Estimates, from a fitted model

# ML-estimated enthalpy of formation ΔH_f [eV/atom]; ML-estimated bulk modulus [gigapascals]; ML-estimated Debye temperature [kelvins]
C2/c Cu2Se3O8 | -0.90 32.1 270
Au2TiGa | -0.42 147 170
Cs2Se | -1.32 13.8 110
YbNi2Ge | -0.59 131 260
NdTmO3 | -3.85 155 410
LuOF | -4.18 147 380
Rb3.6Cs0.4CdCl6 | -2.05 16.0 160
Ni3P2 | -0.53 178 410
P-1 Nd2Co5H21 | -0.16 58 450
ZrAlFe2 | -0.35 155 470
Al3Hg4Te4I3O17 | -1.47 40.8 210
Na2P2O4 | -2.23 35.8 390
ScAu0.29Ag0.71 | -0.45 94 260
Cmcm LiAg2OCl | -0.99 53 200
Rh3Si | -0.55 251 370
Sc2MnSiO6 | -3.33 164 620
Mg5Pb3 | -0.14 38.2 220
Fe2VHO5 | -1.83 117 450
LaAl0.3Co4.7 | -0.13 116 300
Si2.88Ge0.12N3.71O0.22 | -1.31 220 900
NdTeI | -1.66 25.4 150
CrWO6 | -1.82 35.2 270
Mg2Cl3 | -2.01 28.5 300
SrP3 | -0.73 47.8 300
RhP | -0.71 192 410
B4.222N0.1C0.9 | -0.16 218 1400
Ga3As | -0.14 53 270
TmV12O5 | -1.33 204 470
ZrMn12 | -0.09 128 440
Na4BrN | -0.70 28.7 310
Cr23Te6 | -0.03 104 320
CdCl | -0.98 23.1 160